Output of a DFT surrogate.

With ML-HSE06 on a learned potential's paths, we obtain for O migration by the vacancy mechanism in Ni2Al2O7 [C2/m] (charge: -2, path: the easiest) an Em of 1.16 eV.